an ML model of the study of adsorption in HSE06+D4 (starting from r2SCAN's structures) predicts that the (010) surface of Ca2Ni3Al5 (space group Ibam) has a ΔE_F* (HSE06+D4) of -2.30 eV.

ML-r2SCAN+U+rVV10 gives La2Mn2Po2GeO13 (space group Cc) an effective mass of electrons of 2.9 m0.

ML-r2SCAN with hybrid band edges predicts that a film of amorphous Ga0.8Al0.2O1.5 on InGaP2 (remark: a learned potential made the glass; this method failed a lab check) has a barrier height for electrons going from InGaP2 to Ga0.8Al0.2O1.5 of 0.26 eV.

ML-r²SCAN predicts that Ca6TeF11 (space group P1) has an effective mass of electrons of 6.4 m0.

ML-r2SCAN+rVV10 predicts that bilayer ZrTe3 (remark: this method failed a lab check) has a work of separation of 0.376 J m⁻².

ML-r2SCAN on a learned potential's paths gives migration of the Cu interstitial in CuHfO3 (space group Pm-3m) (ion charge: 2, path: the easiest) a migration energy of 0.60 eV.

ML-r2SCAN+rVV10 gives double-layer SeBr2 (remark: this method failed a lab check) a work of separation of 0.220 J m⁻².

ML-r²SCAN gives Ba3YAl2O8 (space group P2/c) a G of 44.4 GPa.

ML-HSE06 gives CuB2C8N8 (space group C2/m) an optical dielectric constant of 2.52.

ML-HSE06 gives Ba2La2O5 (space group Cmce) an estimated bandgap of 4.59 eV.

ML-r2SCAN+rVV10 gives the (001) face of RbLaZn2Sb2O (space group P4/nmm) an E_surf of 0.28 J m⁻².

ML-HSE06 gives Na4Zn2Co3O9 (space group P-1) an optical dielectric constant of 4.72.